Estimates, from a fitted model

For each compound: ML-estimated thermal conductivity κ [W/(m K)]; ML-estimated highest optical phonon frequency [meV]
Cs2Cd6S7: 1.4, 39.5
Sc4OF10: 4.0, 74.9
TbTaHgS₅: 0.8, 49.7
EuB₂Se₆: 1.7, 86.3
Nb₂PtSe₆ (C2/m): 4.8, 36.2
Cs₆Al₅As₇: 1.5, 49.3
Ba₂GdTeO₆: 2.6, 92.5
Au₃SnP₇: 3.1, 54.8